Approximate values from a learned model for real and hypothetical materials (not simulated directly)

formula & symmetry & case & method & remark & result \\
\hline
Al0.0625Ga0.9375As0.9375Sb0.0625/GaAs0.625P0.125Sb0.25 on In0.375Al0.625As(001) & - & - & ML-HSE06 + SOC & this method failed a lab check & ΔEv (Al0.0625Ga0.9375As0.9375Sb0.0625 relative to GaAs0.625P0.125Sb0.25) -0.12 eV \\
Hf & P63/mmc & dilute Te solute & ML-r2SCAN & - & solution energy relative to the elemental solute -0.29 eV \\
amorphous magnesium aluminum titanium oxide (Al/(Mg+Al+Ti) = 0.4, Ti/(Mg+Al+Ti) = 0.16) & - & - & ML-r2SCAN+rVV10 & a learned potential made the glass & mass density 3.19 g cm⁻³ \\
film of fcc Cu(111) on tetragonal Ba2ZnN2(001) & - & - & ML-r2SCAN+rVV10 & this method failed a lab check & work of separation per unit area 0.90 J m-2 \\
Ni2Pd3Ge & P-3m1 & - & ML-r2SCAN & - & bulk modulus K 181 GPa \\
NaBa4PdS4 & I-4 & neutral S vacancy, in the sulfur-rich limit & ML-r2SCAN & - & E_form 4.36 eV \\
C4H8Cl2N8Zn & P-1 & - & ML-r2SCAN+rVV10 & - & E_form -0.26 eV per atom \\
Ga0.3125Al0.6875P/Al0.8125In0.1875P heterostructure on GaAs0.1875P0.8125(001) & - & - & ML-HSE06 + SOC & this method failed a lab check & ΔEc (In0.1875Al0.8125P relative to Al0.6875Ga0.3125P) -0.09 eV \\
crystalline Sb3Mo/HfSiO4 stack & - & - & ML-r2SCAN & a learned potential made the glass; this method failed a lab check & EWF 4.71 eV \\
Tl(0001)/YF3(001) (β-YF3 structure) & - & - & ML-r2SCAN+rVV10 with HSE06 band edges & - & Schottky barrier Φn 3.84 eV \\
film of tetragonal TiAlN2(110) [rock salt (100)] on monoclinic MgGeO3(110) & - & - & ML-r2SCAN+rVV10 & this method failed a lab check & work of separation per unit area 1.23 J m-2 \\
Cu7MnFe10O24 & C2/m & - & ML-r2SCAN & - & G-modulus 65 GPa \\
(01-15) Ag2MgTe2 surface & R-3m & - & ML-r2SCAN+rVV10 & - & valence band maximum below the vacuum level 5.02 eV \\
(10-1) Mg3VCl16 surface & C2/m & - & ML-r2SCAN+rVV10 & - & E_surf 0.17 J m-2 \\
amorphous magnesium scandium oxide (Sc/(Mg+Sc) = 0.25) & - & - & ML-r2SCAN & a learned potential made the glass & static k value 12.8 \\
RbZrInGaBr8 & P-1 & - & ML-r2SCAN+rVV10 & - & electron band mass 4.6 m_0 \\
amorphous Ga–Ge–Sb–Te (30 at.% Ga, 18 at.% Ge, 9 at.% Sb and 43 at.% Te) & - & - & ML-r2SCAN+rVV10 & a learned potential made the glass & elastic modulus (E) 37.2 GPa \\
(105) KSnBi surface & Imm2 & from the bulk band edges & ML-r2SCAN+rVV10 & - & valence band maximum below the vacuum level 3.48 eV \\
LaZnSbSe & R-3m & - & ML-r2SCAN+rVV10 & without LO-TO splitting & top zone-centre optical mode 191 cm⁻¹ \\
Ba3Ru2O9 & R-3c & neutral Ru vacancy, in the ruthenium-rich limit & ML-r2SCAN & - & E_form 6.17 eV \\
Hf3Ir9PdRh9 & P4/mmm & - & ML-r2SCAN & - & free-carrier plasma frequency 5.34 eV \\
amorphous silicon hafnium tantalum oxide (Hf/(Si+Hf+Ta) = 0.27, Ta/(Si+Hf+Ta) = 0.09) & - & - & ML-r2SCAN+rVV10 & a learned potential made the glass & mass density 4.36 g cm⁻³ \\
Ca6Sn2PF & Fm-3m & - & ML-HSE06 & - & electronic part of the relative permittivity (εel) 13.9 \\
TiN(001)/BeAl2O4(101) (olivine structure) & - & - & ML-r2SCAN+rVV10 with HSE06 band edges & - & Schottky barrier Φn 3.65 eV \\
Ag13Ge2Te13S & I4/mcm & - & ML-r2SCAN+rVV10 & - & free-carrier plasma frequency 2.08 eV \\
Ti3Rh8Zn2Sn3 & Pm-3m & - & ML-r2SCAN & - & E_form -0.70 eV per atom \\
V6GeC3 & P21/m & - & ML-r2SCAN & - & bulk modulus K 228 GPa \\
beta-lutetium pyrosilicate & - & - & ML-r2SCAN, quasi-harmonic to first order & - & mean linear thermal expansion coefficient at 300 K from r2SCAN 1.7 ×10⁻⁶ K⁻¹ \\
La3IrCu5 & P-6m2 & - & ML-r2SCAN & - & E_form -0.26 eV per atom \\
YScO3/La0.5Y0.5Al0.75Ga0.25O3 heterostructure on PrScO3(001) & - & - & an ML model of a dielectric-dependent hybrid + SOC & this method failed a lab check & ΔEv (YScO3 relative to La0.5Y0.5Al0.75Ga0.25O3) 0.12 eV \\
MnSi/SiGe(100) metal-semiconductor junction & - & - & ML-r2SCAN & - & specific interfacial energy 2.24 J m-2 \\
niobium dioxyfluoride (NbO2F) & Amm2 & - & ML-r2SCAN & - & G-modulus 60 GPa \\